Machine-learning estimates for possibly hypothetical materials (not calculations):

sodium manganese oxide (Na<sub>4</sub>MnO<sub>4</sub>) (space group P-1, No. 2), (0 0 1) face, from the bulk band edges by ML-r2SCAN+U → VBM depth below vacuum 2.82 eV
Ge<sub>2</sub>TeS<sub>6</sub> (space group P2<sub>1</sub>, No. 4) by ML-r2SCAN (remark: without LO-TO splitting) → highest phonon wavenumber at q = 0 (without LO–TO splitting) 433 cm-1
a-AsSbSeS (atomic ratio As:Sb:Se:S = 42:15:10:33) by ML-r2SCAN with HSE06's shift (remark: a learned potential made the glass; this method failed a lab check) → estimated optical gap E<sub>opt</sub> from Tauc extrapolation 1.37 eV
NbC (100)/1L PdSe<sub>2</sub> contact by ML-r2SCAN+rVV10 with HSE06 band edges (remark: this method failed a lab check) → n-type Schottky barrier 0.72 eV
cesium copper uranium sulfide (CsCuUS<sub>3</sub>) (space group Cmcm, No. 63) by ML-HSE06+D3 → formation energy -1.51 eV per atom
gallium orthoniobate (space group C2/m, No. 12), H at an interstitial site by ML-DD-RSH-CAM (remark: further charges may be stable) → transition level ε(0/−1) measured from the VBM 5.77 eV
a-BC:H (64 at.% B, 12 at.% C and 24 at.% H, ρ = 2.357 g/cm³) by ML-r2SCAN+rVV10 (remark: a learned potential made the glass) → Young's modulus E 343 GPa
In<sub>4</sub>GeS<sub>4</sub> (space group Pa-3, No. 205), S vacancy by ML-HSE06 (remark: further charges may be stable) → transition level ε(0/−1) measured from the VBM 1.95 eV